Values estimated by a neural network (not first-principles results)

With ML-r2SCAN+rVV10, we obtain for cubic TbHg(111) on top of trigonal MgO2H2(0001), fit 2 an interfacial dipole of 2.86 eV. With ML-r2SCAN+rVV10, we obtain for trigonal Ti6O(0001) on top of cubic SrS(100) an interfacial dipole of 2.81 eV. Calculations on P63/mmc Sr(10-10) on P-3m1 SnS2(0001) with ML-r2SCAN+rVV10 yield an interfacial dipole of -2.88 eV. Calculations on P-3m1 Hf2N2S(0001) on P3221 SiO2(10-10), fit 3 with ML-r2SCAN+rVV10 yield an interfacial dipole of -1.51 eV. With ML-r2SCAN+rVV10, we obtain for tetragonal ZnGeAs2(110) on top of cubic AlP(110) an interfacial dipole of 0.04 eV. With ML-r2SCAN+rVV10, we obtain for Fm-3m GeTe(100) on I41/a CaWO4(101) an interfacial dipole of 0.90 eV. Calculations on tetragonal CuAlS2(110) on top of tetragonal AlInP2(112) [zincblende (110)] with ML-r2SCAN+rVV10 yield an interfacial dipole of 0.19 eV. With ML-r2SCAN+rVV10, we obtain for hexagonal AuSn(0001) on top of orthorhombic SiS2(010) an interfacial dipole of 0.53 eV. Calculations on cubic AlSb(110) on top of cubic SrS(100) with ML-r2SCAN+rVV10 yield an interfacial dipole of 1.72 eV. Calculations on cubic GeTe(100) on top of tetragonal Ba3TiS5(001) with ML-r2SCAN+rVV10 yield an interfacial dipole of 1.06 eV. Calculations on hexagonal C(0001) on top of rhombohedral YOF(0001) with ML-r2SCAN+rVV10 yield an interfacial dipole of -0.16 eV. Calculations on orthorhombic SrN6(001) on top of β-BeO2H2(101), fit 2 with ML-r2SCAN+rVV10 yield an interfacial dipole of 0.74 eV. With ML-r2SCAN+rVV10, we obtain for orthorhombic ScGe2(010) on top of cubic IrP3(110) an interfacial dipole of -0.38 eV. With ML-r2SCAN+rVV10, we obtain for monoclinic TiS3(001) on top of trigonal BaMg2Bi2(0001) an interfacial dipole of 0.98 eV. Calculations on loellingite FeAs2(101) on top of NaCl-type LiH(100) with ML-r2SCAN+rVV10 yield an interfacial dipole of 1.66 eV. With ML-r2SCAN+rVV10, we obtain for α-Ti3AlC2(0001) on top of orthorhombic ZrGeTe4(010) an interfacial dipole of 0.44 eV.